Machine-learning estimates, not calculations

crystal; functional; remark; work of separation [J/m²]
C49 ZrSi2(021) on cubic TlBr(110); ML-estimated r2SCAN+rVV10; this method failed a lab check: work of separation; 0.54
Pm-3m ScPd3(110) on I4/mcm Co2B(110); ML-estimated r2SCAN+rVV10; -; 3.38